Machine-learning estimates, not calculations

When hexagonal TlInS2(0001) on ε-GaSe(0001) is calculated with surrogate r²SCAN+rVV10, the W_sep is 0.21 J/m².
We ran surrogate r²SCAN+rVV10 on Pmn21 WTe2(001) on C2/m TaSb2(10-1) and found that its W_sep is 0.33 J/m².
We ran surrogate r²SCAN+rVV10 on hexagonal MoC(10-10) on layered LiNbO2(0001) (remark: this method failed a lab check: work of separation) and found that its W_sep is 1.32 J/m².
We ran surrogate r²SCAN+rVV10 on R-3c LaAlO3(10-14) on R-3c Cr2O3(01-12) and found that its W_sep is 1.45 J/m².
We ran surrogate r²SCAN+rVV10 on orthorhombic CaTiO3(100) on trigonal Si3N4(10-10) and found that its W_sep is 3.45 J/m².
When tetragonal Ti5Te4(110) on orthorhombic Nb3B4(001) is calculated with surrogate r²SCAN+rVV10, the W_sep is 2.11 J/m².
When Pm-3m TiRu(100) on Pnma SrY2O4(001) is calculated with surrogate r²SCAN+rVV10 (remark: this method failed a lab check: work of separation), the W_sep is 1.86 J/m².
When orthorhombic YSi(001) on cubic TiRu(110) is calculated with surrogate r²SCAN+rVV10, the W_sep is 2.96 J/m².
We ran surrogate r²SCAN+rVV10 on orthorhombic ZrSi(010) on orthorhombic PtGe(001) and found that its W_sep is 2.22 J/m².
When cubic GaP(111)B on hexagonal Nd2O3(01-11) is calculated with surrogate r²SCAN+rVV10, the W_sep is 1.17 J/m².
We ran surrogate r²SCAN+rVV10 on rhombohedral CdCl2(0001) on rhombohedral RbLaSe2(0001) and found that its W_sep is 0.15 J/m².
When B2 TbZn(100) on hexagonal V2AlC(0001) is calculated with surrogate r²SCAN+rVV10, the W_sep is 3.9 J/m².